Machine-learning estimates, not calculations

monoclinic gallium sesquioxide, Sc_Ga-Fe_Ga pair | surrogate HSE06 hybrid DFT | binding energy (EF at the CBM, isolated defects minus complex): 0.08 eV
wurtzite gallium mononitride (P63mc), N_i-C_N pair | ML-predicted HSE06 hybrid DFT | binding energy ((C_N-N_i)^0 from C_N^- + N_i^+, isolated defects minus complex): 1.38 eV
zinc-blende Si0.5Ge0.5, Sn_Ge-Se_Si pair, an ordered alloy | ML-estimated HSE06 hybrid DFT | binding energy ((Se_Si-Sn_Ge)^+ from Se_Si^+ + Sn_Ge^0, isolated defects minus complex): 0.2 eV
wurtzite beryllium monoxide (P63mc), V_O-C_O pair | ML-HSE06 hybrid DFT | binding energy (neutral pair from neutral constituents, isolated defects minus complex): 2.89 eV
α-quartz silicon(IV) oxide (P3221), F_O-As_O pair | ML-estimated HSE06 hybrid DFT | binding energy ((As_O-F_O)^0 from As_O^- + F_O^+, isolated defects minus complex): 2.75 eV
monoclinic hafnium(IV) oxide (P21/c), O_i-B_Hf pair | ML-predicted HSE06 hybrid DFT | binding energy (EF at midgap, isolated defects minus complex): 0.45 eV
zinc-blende CdTe (F-43m), C on Te's site next to C on Te's site | ML-HSE06 hybrid DFT | binding energy ((C_Te-C_Te)^4- from C_Te^2- + C_Te^2-, isolated defects minus complex): -0.98 eV
zinc-blende ZnTe, H_i-W_Zn pair | estimated HSE06 hybrid DFT | binding energy ((W_Zn-H_i)^2+ from W_Zn^+ + H_i^+, isolated defects minus complex): -0.03 eV
tetragonal SrTiO3 (I4/mcm), Cu on Ti's site next to interstitial Li | ML-predicted HSE06 hybrid DFT | binding energy ((Cu_Ti-Li_i)^2- from Cu_Ti^3- + Li_i^+, isolated defects minus complex): 0.48 eV
zinc-blende ZnSe (F-43m), Sn_Zn-Sn_Zn pair | estimated HSE06 hybrid DFT | binding energy (EF at the CBM, isolated defects minus complex): 0.32 eV
cubic boron monoarsenide (F-43m), Fe_i-Hf_B pair | ML-estimated HSE06 hybrid DFT | binding energy ((Hf_B-Fe_i)^0 from Hf_B^+ + Fe_i^0 + e⁻, isolated defects minus complex): 0.36 eV
zinc-blende GaAs (F-43m), Ag on Ga's site next to Ta on Ga's site | estimated HSE06 hybrid DFT | binding energy ((Ag_Ga-Ta_Ga)^+ from Ag_Ga^- + Ta_Ga^2+, isolated defects minus complex): 0.66 eV